However they are worded, all statements below give machine-learned estimates of the named method's results, not calculations or measurements. Some random noise has been added.

Density functional theory with ML-estimated DFT (r2SCAN) puts the interfacial segregation energy (energy at the preferred interface site, taking the semiconductor interior as zero) for the Fe interstitial at the boundary between Si(110) and a film of Cd (hcp) (remark: an idealized interface) at -0.63 eV.
In ML-estimated hybrid DFT (HSE06), the binding energy for neutral defects (> 0 is attractive) associated with Sn on Si's site next to Zn on Si's site in diamond cubic Si (Fd-3m) is about 0.1 eV.
Going by ML-estimated DFT (r2SCAN), the film-substrate work of separation (including relaxation, with the impurity remaining on the surface where it is more stable) for a film of Ni(111) on IrO2(110) with S at a coverage of 0.60 ML at the interface (remark: not checked against measurements) should be 0.9 J m⁻².
For a system consisting of the complex formed by a substitutional Sc impurity at the Si site and a substitutional O impurity at the N site in β-silicon nitride, the ML-estimated hybrid DFT (HSE06) pair binding energy for neutral pair from neutral constituents (> 0 is attractive) is about 5.7 eV.
Q: What is the ML-estimated hybrid DFT (HSE06) neutral-pair binding energy (positive when the pair is more stable than its separate neutral parts) for an extra C atom on the monolayer and an adsorbed Ti atom on neighbouring sites in MoS2 monolayer? A: about 1.3 eV.
According to ML-estimated DFT (r2SCAN), the best-site segregation energy for the Sc5Si3/Si(111) heterointerface hosting a single Ni interstitial (remark: an idealized interface) equals -1.6 eV.
Method: ML-estimated DFT (r2SCAN); property: dopant segregation energy; structure: an interface between Sn and Si(111) containing an extra Ru atom between lattice sites (remark: an idealized interface); value: -1.2 eV.
ML-estimated DFT (r2SCAN) segregation energy (minimum dopant energy over interface sites minus its energy within the semiconductor) for one O atom in an interstitial position where Gd3Si5 meets Ge(100) (remark: an idealized interface): -3.28 eV.
With the ML-estimated hybrid DFT (HSE06) functional, the complex binding energy (isolated defects minus complex) for neutral defects for B on Ge's site next to Br on Ge's site in zinc-blende SiGe (F-43m, an ordered alloy) works out to about 1.2 eV.
In this work, the work of separation (relaxed separated slabs minus the joined interface, per unit area, with the impurity on its preferred side) for the interface between Sr(001) and YSi(010) containing 4.4 atoms of B per square nanometre (remark: not checked against measurements) at the ML-estimated DFT (r2SCAN) level is 1.3 J m⁻².
